ML-r2SCAN+rVV10 gives Sn₃NdTe₄ (space group Cmmm, no. 65) a reflectance (650 nm) of 56.0 %.
ML-r2SCANh predicts that Pb₂In₂Si₂O₉ (space group R3m, no. 160) has a magnetic moment of 0.000 μB per atom.
ML-DFT-r2SCAN predicts that Ba₃V₂Ag₆P₇ (space group Pmm2, no. 25) has a Debye temperature of 263 K.
ML-DFT-r2SCAN gives Hg2Ta2O7 (space group Fd-3m) a predicted least direct gap slope with log volume of -4.41 eV.
ML-DFT-r2SCAN predicts that Sr₂Mg₆RhPt (space group Fm-3m, no. 225) has an interband ε2 (1.25 eV) of 7.9.
ML-r2SCAN+rVV10 predicts that C7H10N2O (space group Pca21) has an electron density of states mass of 5.5 m_e.
ML-r2SCAN+U and HSE06 predicts that NaOH·H2O (space group C2/m) has a strongest infrared line of 3554 cm-1.
ML-DFT-r2SCAN gives Nd₂Mn₂O₃Se₂ (space group I4/mmm, no. 139) a distance to the next conduction band of its spin of 0.24 eV.
ML-r2SCAN+rVV10 predicts that Y₂HfCu₆BiSb₇ (space group I4/mcm, no. 140) has an elastic constant (C44) of 30.3 GPa.
ML-r2SCAN+U gives Zn₁₀Mo₂W₃O₂₀ (space group R3, no. 146) a hole density of states mass of 5.2 m_e.
ML-DFT-r2SCAN predicts that Sr₂Pd₄CuSn₃ (space group Cm, no. 8) has a plasmonic quality −ε1/ε2 at 633 nm of 0.77.
ML-r2SCAN+U gives NiTcAsO₇ (space group P-3, no. 147) a predicted gap slope with log volume of 1.43 eV.